Surrogate-model predictions

Ta at a site normally held by Hf as a nearest neighbour of the Te-on-O substitution in monoclinic HfO2 (space group P21/c) was studied in ML-predicted HSE06 (remark: shallow levels aren't counted), where its energy of the +7/+5 transition above the valence band top equals 0.7 eV.
Within ML-estimated HSE06, the first-neighbour pair formed by the C_Si substitutional defect and the Ag-on-Si substitution in 3C-SiC is found to have a Fermi-level-dependent binding energy at the conduction band's bottom of 0.27 eV.